Q: What does ML-DFT (r2SCAN) give for Mg7Au2 (space group P-3m1)?
A: The states at the Fermi level is 0.296 per eV per atom.